tetragonal TiTeF8 (space group I-4)
functional: ML-r2SCAN+rVV10
predicted electronic band gap: 4.26 eV

Sr6PrHo2Ir2Pt2 (space group P1)
functional: ML-r2SCAN+rVV10
remark: 4f levels left out
predicted electronic band gap: 0.00 eV

hexagonal La3CoInS7 (space group P63), at 300 kelvin
functional: ML-r2SCAN
k_L (no isotope scattering): 1.05 W/m-K

tetragonal KZnGaP2 (space group I-4m2)
functional: ML-HSE06
predicted electronic band gap: 1.18 eV

Pd13Ge2 (space group P-1), (010) surface
functional: ML-r2SCAN
E_vac − E_F: 4.88 eV

orthorhombic BeAl2Se2S2 (space group Imm2)
functional: ML-HSE06
ion-clamped dielectric constant: 5.18

a-SiO2/(Al,Sc)O_x/a-HfO2 (Al:Sc = 75:25 in the interlayer)
functional: ML-r2SCAN
remark: a learned potential made the glass; this method failed a lab check; the HfO2 is largely crystalline
threshold voltage shift: 0.070 V

amorphous Al20Se51Te29
functional: ML-r2SCAN+D3
remark: a learned potential made the glass
predicted E_gap (excl. tail states): 1.20 eV